Machine-learning estimates, not calculations

We ran ML-estimated r2SCAN+rVV10 on orthorhombic CrB(010) on cubic SrTl(110) and found that its work of interfacial separation is 2.26 J m⁻².
When monoclinic Ir4Si5(001) on bct In(101) is calculated with ML-estimated r2SCAN+rVV10, the work of interfacial separation is 2.02 J m⁻².
When monoclinic NbAs2(20-1) on tetragonal Zr2Si(001) is calculated with ML-estimated r2SCAN+rVV10, the work of interfacial separation is 3.65 J m⁻².
We ran ML-estimated r2SCAN+rVV10 on CrSi2-type NbGe2(10-10) on tetragonal Mo5Si3(110) and found that its work of interfacial separation is 3.44 J m⁻².
When cubic LaZn(110) on orthorhombic YAlO3(100) is calculated with ML-estimated r2SCAN+rVV10 (remark: this method failed a lab check: work of separation), the work of interfacial separation is 1.89 J m⁻².
When tetragonal Nb5Se4(110) on sillenite-type Bi12SiO20(110) is calculated with ML-estimated r2SCAN+rVV10 (remark: this method failed a lab check: work of separation), the work of interfacial separation is 1.03 J m⁻².
We ran ML-estimated r2SCAN+rVV10 on TiAl(101) on B-ended Ta2B(001) (CuAl2 structure) (remark: this method has passed no lab check, and failed one on pairs that react) and found that its work of separation (WoS) is 4.39 J m⁻².
We ran ML-estimated r2SCAN+rVV10 on cubic Ge(111) on antifluorite Na2O(110) and found that its work of interfacial separation is 1.17 J m⁻².
When hexagonal La(0001) on cubic SrTl(111) is calculated with ML-estimated r2SCAN+rVV10, the work of interfacial separation is 1.59 J m⁻².
We ran ML-estimated r2SCAN+rVV10 on orthorhombic Nb2C(100) on NaCl-type TbAs(100) and found that its work of interfacial separation is 2.28 J m⁻².
When P-3m1 Ag2F(10-10) on P63/mmc InGaO3(11-20) is calculated with ML-estimated r2SCAN+rVV10 (remark: this method failed a lab check: work of separation), the work of interfacial separation is 1.35 J m⁻².
We ran ML-estimated r2SCAN+rVV10 on cubic CaSe(100) on hexagonal SrAgP(10-10) and found that its work of interfacial separation is 0.7 J m⁻².
We ran ML-estimated r2SCAN+rVV10 on rhombohedral Ni3Se2(11-20) on rhombohedral KSmS2(10-14) (remark: this method failed a lab check: work of separation) and found that its work of interfacial separation is 1.35 J m⁻².
When cubic LaCd(110) on inverse perovskite Ti3InN(100) is calculated with ML-estimated r2SCAN+rVV10, the work of interfacial separation is 2.14 J m⁻².
We ran ML-estimated r2SCAN+rVV10 on body-centered cubic Ra(110) on orthorhombic AlGaN2(100) [wurtzite (11-20)] (remark: this method failed a lab check: work of separation) and found that its work of interfacial separation is 1.34 J m⁻².
When bcc Cs(100) on cubic PbF2(110) is calculated with ML-estimated r2SCAN+rVV10 (remark: this method failed a lab check: work of separation), the work of interfacial separation is 0.4 J m⁻².
We ran ML-estimated r2SCAN+rVV10 on cubic GaSb(100) on half-Heusler LiAlSi(100) and found that its work of interfacial separation is 2.41 J m⁻².
We ran ML-estimated r2SCAN+rVV10 on orthorhombic WTe2(001) on L12-ordered CuAu3(110) and found that its work of interfacial separation is 0.97 J m⁻².
We ran ML-estimated r2SCAN+rVV10 on tetragonal Ta3B2(100) on γ-Ni(110) and found that its work of interfacial separation is 4.42 J m⁻².
When tetragonal BaTe2(101) on M-GdNbO4(110) is calculated with ML-estimated r2SCAN+rVV10, the work of interfacial separation is 0.74 J m⁻².
We ran ML-estimated r2SCAN+rVV10 on Cu(111) deposited on PtCoO2(01−12) (remark: this method has passed no lab check, and failed one on pairs that react) and found that its work of separation (WoS) is 2.24 J m⁻².
When CuPd(110) deposited on YVO4(110) is calculated with ML-estimated r2SCAN+rVV10 (remark: this method failed a lab check: a work of adhesion's change between two substrates), the work of separation (WoS) is 0.83 J m⁻².
We ran ML-estimated r2SCAN+rVV10 on trigonal AgScSe2(0001) on cubic BP(111)B and found that its work of interfacial separation is 1.19 J m⁻².
When fcc Cu(111) on orthorhombic ZnCl2(010) is calculated with ML-estimated r2SCAN+rVV10 (remark: this method failed a lab check: work of separation), the work of interfacial separation is 0.74 J m⁻².
When orthorhombic BiTi8O7(010) on orthorhombic Ir2Si(100) is calculated with ML-estimated r2SCAN+rVV10, the work of interfacial separation is 3.38 J m⁻².
We ran ML-estimated r2SCAN+rVV10 on P-6m2 MoP(10-11) on Cmcm ScGe(111) and found that its work of interfacial separation is 3.04 J m⁻².
When cubic RbI(110) on t-ZrO2(100) is calculated with ML-estimated r2SCAN+rVV10, the work of interfacial separation is 0.5 J m⁻².
When Rh(111) deposited on SrO(110) is calculated with ML-estimated r2SCAN+rVV10 (remark: this method failed a lab check: a work of adhesion's change between two substrates), the work of separation (WoS) is 1.55 J m⁻².
We ran ML-estimated r2SCAN+rVV10 on I-42d ZnSnSb2(100) on Fm-3m BaS(100) and found that its work of interfacial separation is 0.29 J m⁻².
We ran ML-estimated r2SCAN+rVV10 on hexagonal TaB2(10-11) on trigonal BaZnO2(10-10) (remark: this method failed a lab check: work of separation) and found that its work of interfacial separation is 1.72 J m⁻².
We ran ML-estimated r2SCAN+rVV10 on orthorhombic Nb2C(011) on α-Ti3SiC2(0001) and found that its work of interfacial separation is 3.54 J m⁻².
When orthorhombic SrSn(111) on rhombohedral SmSI(0001) is calculated with ML-estimated r2SCAN+rVV10 (remark: this method failed a lab check: work of separation), the work of interfacial separation is 0.44 J m⁻².